Calculated results with some random noise added

Task: estimate the approximate HSE06 result for the O_N-V_Ga pair in wurtzite GaN (P63mc).
Answer: (-1/-2) level measured from the valence band maximum 1.59 eV

Q: What does approximate HSE06 give for the Y_Hf substitutional defect directly beside an empty O lattice site in monoclinic HfO2 (P21/c) (remark: at or just beyond a band edge in HSE06)?
A: The energy of the -2/-3 transition above the valence band top is 5.79 eV.

Task: estimate the approximate HSE06 result for an O vacancy beside substitutional Ta on the Hf sublattice in Hf0.5Zr0.5O2 in hafnia's polar orthorhombic form, with Hf and Zr in alternate (001) planes.
Answer: ε(+1/0) − E_V 4.04 eV

Q: What does approximate HSE06 give for chlorine in place of one carbon atom next to a nitrogen atom occupying a carbon site in 4H-SiC?
A: The +3/+2 level, VBM-referenced is 1.79 eV.